{"formula": "TaVAg2S4", "sg": "P4mm", "xc": "ML-HSE06", "estimated energy gap [eV]": 0.1}